Properties predicted by machine learning for materials that may not exist (not first-principles results):

Task: estimate the ML-HSE06, on the structure from r²SCAN, of the electrons alone, at long wavelengths result for NaO3 [Imm2].
Answer: optical anisotropy Δn 0.345

Q: What does ML-HSE06 hybrid DFT give for Ga4B6O15 [P1]?
A: The optical anisotropy Δn is 0.069.

Q: What does ML-HSE06 hybrid DFT give for PrKO2 [R-3m]?
A: The optical anisotropy Δn is 0.133.

Task: estimate the ML-HSE06 hybrid DFT result for Ir2TaScSb2 [Pmn21].
Answer: optical anisotropy Δn 0.029

Q: What does ML-r²SCAN and r²SCAN+rVV10 give for GaInSe3 [Cc]?
A: The optical anisotropy Δn is 0.086.

Task: estimate the ML-r²SCAN+U and HSE06 result for YBa3Sb2O9 [P3m1].
Answer: optical anisotropy Δn 0.060

Q: What does ML-r2SCAN meta-GGA give for SrAsP [C2]?
A: The optical anisotropy Δn is 0.641.

Q: What does ML-r2SCAN meta-GGA give for CaNaGaF6 [P-31c]?
A: The optical anisotropy Δn is 0.011.

Task: estimate the ML-r²SCAN and r²SCAN+rVV10 result for MgGa2SiAs4 [Pmn21].
Answer: optical anisotropy Δn 0.080

Task: estimate the ML-r2SCAN meta-GGA result for ZrBe2Y2O7 [P1].
Answer: optical anisotropy Δn 0.054

Task: estimate the ML-PBE0, of the electrons alone, at long wavelengths result for YGaB2O6 [R-3].
Answer: optical anisotropy Δn 0.083

Task: estimate the ML-HSE06, of the electrons alone, at long wavelengths result for Ba2Mg2(BeN2)N2 [Pnma].
Answer: optical anisotropy Δn 0.098

Task: estimate the ML-r²SCAN and r²SCAN+rVV10 result for HgCa2As2 [Cmc21].
Answer: optical anisotropy Δn 0.111

Task: estimate the ML-r2SCAN meta-GGA result for TlHAsO3 [P23].
Answer: optical anisotropy Δn 0.008

Task: estimate the ML-HSE06 hybrid DFT result for Al4B6O15 [R3].
Answer: optical anisotropy Δn 0.053

Task: estimate the ML-HSE06 hybrid DFT result for Cd2In3TiS8 [R-3m].
Answer: optical anisotropy Δn 0.069